Estimated by a model fitted to DFT

With estimated HSE, we obtain for Cu on Zr's site next to Ga on Zr's site in monoclinic ZrO2 in P21/c (remark: shallow levels aren't counted) a transition level above valence band (-2/-3) of 2.32 eV.
Calculations on a defect pair of Hf-site Sr and a vanadium interstitial in m-HfO₂ with ML-HSE (remark: shallow levels aren't counted) yield a transition level above valence band (-1/-2) of 4.49 eV.